Estimates, from a fitted model

For each compound: ML-estimated energy gap [eV]; ML-estimated total thermal conductivity [W/(m K)]; ML-estimated modulus of rigidity [GPa]; ML-estimated highest Γ-point phonon frequency [cm⁻¹]; ML-estimated average atomic volume [Å³]
GdFe2O4, 0.58, 3.65, 53, 680, 12.54
CsPrTe2, 2.29, 1.22, 16, 140, 41.2
GdWO3Cl, 1.69, 3.14, 40, 770, 16.02
HgB3 (Imma), 1.52, 22.6, 76, 1100, 11.04
Pd(BrO3)2, 1.83, 3.14, 12, 880, 15.00
Ba3V2Fe12CuO27, 1.74, 2.65, 45, 860, 12.79
RbTaTi2Se2O11, 3.29, 1.48, 35, 970, 14.69
Cs2RbErI6, 3.88, 0.425, 5.6, 150, 48.8